Surrogate-model predictions for real and hypothetical materials.

Compound; Symmetry; Theory; Remark; Result
amorphous Si46K40P14 oxide; -; ML-r²SCAN+rVV10; a learned potential made the glass; Young's modulus 33.0 GPa
orthorhombic La3PtZn4; No. 59; ML-r2SCAN meta-GGA; -; estimated band gap 0.00 eV